Values estimated by a neural network for materials that may not exist.

Formula & Functional & Remark & Result \\
\hline
GaAs/AlSb$_{0.9375}$As$_{0.0625}$ interface, pseudomorphic on In$_{0.25}$Al$_{0.75}$Sb(001) & ML-HSE06 + spin-orbit coupling & this method failed a lab check & ΔE$_c$ (AlAs$_{0.0625}$Sb$_{0.9375}$ relative to GaAs) 1.3 eV \\
In$_{0.5}$Al$_{0.125}$Ga$_{0.375}$As/In$_{0.1875}$Ga$_{0.8125}$As$_{0.75}$P$_{0.25}$ interface, pseudomorphic on InP(001) & ML-HSE06 + spin-orbit coupling & this method failed a lab check & ΔE$_c$ (In$_{0.1875}$Ga$_{0.8125}$As$_{0.75}$P$_{0.25}$ relative to In$_{0.5}$Al$_{0.125}$Ga$_{0.375}$As) 0.1 eV \\
GaSb$_{0.75}$As$_{0.25}$/GaSb$_{0.8125}$As$_{0.1875}$ interface, pseudomorphic on InP(001) & ML-HSE06 + spin-orbit coupling & this method failed a lab check & ΔE$_c$ (GaAs$_{0.1875}$Sb$_{0.8125}$ relative to GaAs$_{0.25}$Sb$_{0.75}$) 0.1 eV \\
Al$_{0.25}$In$_{0.75}$As/AlSb$_{0.9375}$As$_{0.0625}$ interface, pseudomorphic on In$_{0.875}$Al$_{0.125}$As(001) & ML-HSE06 + spin-orbit coupling & this method failed a lab check & ΔE$_c$ (AlAs$_{0.0625}$Sb$_{0.9375}$ relative to In$_{0.75}$Al$_{0.25}$As) 1.0 eV \\
AlSb$_{0.9375}$As$_{0.0625}$/Cd$_{0.0625}$Mg$_{0.9375}$S$_{0.5}$Te$_{0.5}$ interface, pseudomorphic on InP(001) & ML-HSE06 + spin-orbit coupling & this method failed a lab check & ΔE$_c$ (Cd$_{0.0625}$Mg$_{0.9375}$S$_{0.5}$Te$_{0.5}$ relative to AlAs$_{0.0625}$Sb$_{0.9375}$) 0.1 eV \\
Al$_{0.625}$Ga$_{0.375}$As$_{0.375}$Sb$_{0.625}$/AlSb$_{0.5}$As$_{0.5}$ interface, pseudomorphic on InAs(001) & ML-HSE06 + spin-orbit coupling & this method failed a lab check & ΔE$_c$ (AlAs$_{0.5}$Sb$_{0.5}$ relative to Al$_{0.625}$Ga$_{0.375}$As$_{0.375}$Sb$_{0.625}$) -0.1 eV \\
Al$_{0.6875}$In$_{0.3125}$N/Ga$_{0.75}$Al$_{0.25}$N interface, pseudomorphic on In$_{0.1875}$Ga$_{0.8125}$N(0001) & ML-HSE06 + spin-orbit coupling & this method failed a lab check & ΔE$_c$ (Al$_{0.25}$Ga$_{0.75}$N relative to In$_{0.3125}$Al$_{0.6875}$N) 0.3 eV \\
InSb$_{0.125}$P$_{0.875}$/In$_{0.125}$Al$_{0.75}$Ga$_{0.125}$As interface, pseudomorphic on GaAs(001) & ML-HSE06 + spin-orbit coupling & this method failed a lab check & ΔE$_c$ (In$_{0.125}$Al$_{0.75}$Ga$_{0.125}$As relative to InP$_{0.875}$Sb$_{0.125}$) 0.5 eV \\
Al$_{0.625}$Ga$_{0.375}$As$_{0.8125}$P$_{0.1875}$/AlAs interface, pseudomorphic on GaP(001) & ML-HSE06 + spin-orbit coupling & this method failed a lab check & ΔE$_c$ (AlAs relative to Al$_{0.625}$Ga$_{0.375}$As$_{0.8125}$P$_{0.1875}$) -0.2 eV \\
Al$_{0.9375}$Ga$_{0.0625}$As$_{0.8125}$P$_{0.1875}$/GaAs interface, pseudomorphic on In$_{0.375}$Ga$_{0.625}$As(001) & ML-HSE06 + spin-orbit coupling & this method failed a lab check & ΔE$_c$ (GaAs relative to Al$_{0.9375}$Ga$_{0.0625}$As$_{0.8125}$P$_{0.1875}$) -0.2 eV \\
In0.5Ga0.5P/Al0.75Ga0.25As0.375P0.625 on In0.375Al0.625Sb(110) & ML-HSE06 + spin-orbit coupling & this method failed a lab check & ΔE$_c$ (Al$_{0.75}$Ga$_{0.25}$As$_{0.375}$P$_{0.625}$ relative to In$_{0.5}$Ga$_{0.5}$P) 0.2 eV \\
Ga$_{0.3125}$Al$_{0.6875}$N/In$_{0.0625}$Al$_{0.25}$Ga$_{0.6875}$N interface, pseudomorphic on ZnO(10−10) & ML-HSE06 + spin-orbit coupling & this method failed a lab check & ΔE$_c$ (In$_{0.0625}$Al$_{0.25}$Ga$_{0.6875}$N relative to Al$_{0.6875}$Ga$_{0.3125}$N) -0.6 eV \\
Si0.5625Ge0.4375/GaAs0.375P0.4375Sb0.1875 on Si0.75Ge0.25(001) & ML-HSE06 + spin-orbit coupling & this method failed a lab check & ΔE$_c$ (GaAs$_{0.375}$P$_{0.4375}$Sb$_{0.1875}$ relative to Si$_{0.5625}$Ge$_{0.4375}$) 0.3 eV \\
In$_{0.375}$Al$_{0.25}$Ga$_{0.375}$Sb/ZnTe$_{0.5625}$S$_{0.4375}$ interface, pseudomorphic on InP(001) & ML-HSE06 + spin-orbit coupling & this method failed a lab check & ΔE$_c$ (ZnS$_{0.4375}$Te$_{0.5625}$ relative to In$_{0.375}$Al$_{0.25}$Ga$_{0.375}$Sb) 0.1 eV \\
GaP$_{0.3125}$As$_{0.6875}$/Al$_{0.1875}$Ga$_{0.8125}$As$_{0.9375}$Sb$_{0.0625}$ interface, pseudomorphic on GaAs(110) & ML-HSE06 + spin-orbit coupling & this method failed a lab check & ΔE$_c$ (Al$_{0.1875}$Ga$_{0.8125}$As$_{0.9375}$Sb$_{0.0625}$ relative to GaAs$_{0.6875}$P$_{0.3125}$) 0.0 eV \\
In0.1875Al0.8125N/Mg0.0625Cd0.0625Zn0.875O on GaN(0001) & ML-HSE06 + spin-orbit coupling & this method failed a lab check & ΔE$_c$ (Mg$_{0.0625}$Cd$_{0.0625}$Zn$_{0.875}$O relative to In$_{0.1875}$Al$_{0.8125}$N) -0.8 eV \\